ML estimates for real and hypothetical materials (not calculations)

With ML-HSE06, we obtain for LiIr5S8 [F-43m, #216] an estimated bandgap energy of 0.23 eV.

With ML-HSE06, we obtain for RhAl2Si2 [P-3m1, #164] an estimated bandgap energy of 0.00 eV.

With ML-HSE06, we obtain for ScAl3N4 [P6_3mc, #186] an estimated bandgap energy of 5.06 eV.

With ML-HSE06, we obtain for Cd4Te4Mo3Se6 [P1, #1] an estimated bandgap energy of 1.06 eV.